Formula; Symmetry; Case; Method; Result
Zn2Pd2Al3; P-1; -; ML-r2SCAN meta-GGA; Drude plasma frequency 5.89 eV
LaIr3Pt2; P6/mmm; (20-21) facet; ML-r2SCAN meta-GGA; surface formation energy 1.93 J/m2